Machine-learning estimates, not calculations

Li on the Ga sublattice with the C_As substitutional defect as its nearest neighbour in zinc-blende GaAs (space group F-43m) was studied in surrogate HSE06 (remark: shallow levels aren't counted), where its ε(0/-1) above the valence band maximum equals 0.09 eV. Nb in place of one Ca atom next to interstitial F in fluorite CaF2 was studied in surrogate HSE06, where its complex binding energy for total charge -1 equals 0.32 eV. Within estimated HSE06, Pd migration by the interstitial mechanism in SiGe (space group F-43m) (ordered zinc-blende, charge +2) is found to have a diffusion barrier of 0.65 eV. Within ML-predicted HSE06, a complex of the Nb-on-Si substitution and interstitial Ni at nearest-neighbour separation in zinc-blende SiC is found to have a pair binding energy (Nb_Si(+1) + Ni_i(+1) → Nb_Si–Ni_i(+2)) of -0.2 eV. Within ML-HSE06, the Ni_i defect as a nearest neighbour of a single H interstitial in zircon-type HfSiO4 is found to have an energy released by the reaction H_i(-1) + Ni_i(0) → H_i–Ni_i(-1) of 0.46 eV. Ca in place of one Si atom next to interstitial O in α-quartz SiO2 (space group P3221) was studied in ML-predicted HSE06, where its binding energy with pair and constituents neutral equals 2.58 eV. The first-neighbour pair formed by Al on the Ga sublattice and the Mo_Ga substitutional defect in β-Ga2O3 was studied in estimated HSE06, where its binding energy (positive if they attract) (Al_Ga(0) + Mo_Ga(+2) → Al_Ga–Mo_Ga(+2)) equals -0.04 eV. Nb on Ti's site next to Sn on Ti's site in rutile TiO2 (space group P42/mnm) was studied in ML-predicted HSE06 (remark: shallow levels aren't counted), where its E(+1/0) − E_VBM equals 3.17 eV. A nearest-neighbor pair of magnesium substituting for hafnium and lutetium replacing a hafnium atom in ferroelectric orthorhombic HfO2 was studied in ML-predicted HSE06 (remark: shallow levels aren't counted), where its transition level below conduction band (+1/0) equals 5.45 eV. Diffusing Ca interstitials with charge +2 in orthorhombic YF3 was studied in estimated r2SCAN, where its energy barrier for diffusion (excluding formation) equals 1.53 eV. Within estimated r2SCAN, W on interstitial sites, q = 0 in zinc-blende ZnS is found to have a migration energy of 1.12 eV. A complex of Ti substituting for In and a Cl_i interstitial in bixbyite In2O3 (space group Ia-3) was studied in ML-predicted HSE06, where its binding energy (positive if they attract) (Ti_In(+1) + Cl_i(+1) → Ti_In–Cl_i(+2)) equals -0.06 eV. Interstitial Cl and the Li-on-Al substitution side by side in alpha-Al2O3 (space group R-3c) was studied in ML-HSE06, where its defect-pair binding energy for Li_Al(-2) + Cl_i(0) → Li_Al–Cl_i(-2) equals 0.74 eV. Within ML-HSE06, Zn at a Ga site paired with a N_i interstitial in crystalline InGaZnO4, with Ga and Zn ordered in rows (remark: shallow levels aren't counted) is found to have a (-1/-2) level measured from the valence band maximum of 2.9 eV. The interstitial Se atom in the +4 charge state in GeO2 (space group P42/mnm) (rutile) was studied in estimated HSE06, where its migration barrier equals 2.13 eV. Na occupying one Ga site adjacent to a single Mn atom replacing Ga in wurtzite GaN was studied in ML-HSE06 (remark: shallow levels aren't counted), where its 0/-1 charge-state transition energy above the VBM equals 1.28 eV. In on Ge's site next to interstitial C in diamond-cubic Ge (space group Fd-3m) was studied in estimated HSE06, where its binding energy (attraction positive) for In_Ge(-1) + C_i(0) → In_Ge–C_i(-1) equals 0.47 eV. In substituting for Si directly beside O substituting for Si in diamond cubic Si (space group Fd-3m) was studied in ML-HSE06, where its E_B (neutral) equals 2.24 eV. Within ML-r2SCAN, interstitial S [-2] in BeO (wurtzite) is found to have a migration energy of 2.28 eV. The Sn-on-Al substitution as a nearest neighbour of Hf on the La sublattice in rhombohedral LaAlO3 (space group R-3c) was studied in ML-HSE06 (remark: shallow levels aren't counted), where its transition level above valence band (+1/0) equals 4.74 eV. As in place of one N atom next to a H interstitial in wurtzite AlN (space group P63mc) was studied in surrogate HSE06, where its pair binding energy for a Fermi level at mid-gap equals 0.55 eV. Within ML-estimated HSE06, the Ga_P substitutional defect with one Cu atom in place of a host In atom as its nearest neighbour in zinc-blende InP (remark: shallow levels aren't counted) is found to have a position of the 0/-1 level above the VBM of 0.79 eV. A complex of Na substituting for B and Si substituting for B in bulk hexagonal BN was studied in ML-HSE06, where its defect-pair binding energy for Na_B(-2) + Si_B(0) → Na_B–Si_B(-2) equals 0.85 eV. Within estimated HSE06, Re_B–V_B pair with charge +1 in BAs (zinc-blende) is found to have a migration barrier of 3.98 eV.